# Machine-learning estimates for materials that may not exist (not simulated directly)

Within ML-r²SCAN, Zr5Rh6Cu [Immm] is found to have a R at λ = 450 nm of 45.7 %.
Within ML-r²SCAN, Mg$_{23}$Ho$_{6}$Ge [Fm-3m] is found to have a R at λ = 450 nm of 67.9 %.
Within ML-r²SCAN, Mg2Ir2Zn [Immm] is found to have a R at λ = 450 nm of 46.9 %.
HoRh4Si3 [P4/mmm] was studied in ML-r²SCAN, where its R at λ = 450 nm equals 49.0 %.
HfMn$_{3}$ [I4/mmm] was studied in ML-r²SCAN, where its R at λ = 450 nm equals 49.4 %.
Ca3Pd7B2 [R-3m] was studied in ML-r²SCAN, where its R at λ = 450 nm equals 50.9 %.
La24AlIr8Pd7 [C2/m] was studied in ML-r²SCAN, where its R at λ = 450 nm equals 42.4 %.
PbZr$_{3}$C$_{2}$ [P6$_{3}$/mmc] was studied in ML-r²SCAN, where its R at λ = 450 nm equals 45.0 %.
Al$_{2}$Au$_{3}$La$_{4}$ [P-3m1] was studied in ML-r²SCAN, where its R at λ = 450 nm equals 56.8 %.
Mg7ScTa2Sn3Sb3 [P-6m2] was studied in ML-r²SCAN, where its R at λ = 450 nm equals 48.9 %.
Ba3Ag2Ge2 [C2/m] was studied in ML-r²SCAN, where its R at λ = 450 nm equals 40.8 %.
Within ML-r²SCAN, CoHoSb$_{2}$ [P4/nmm] is found to have a R at λ = 450 nm of 45.4 %.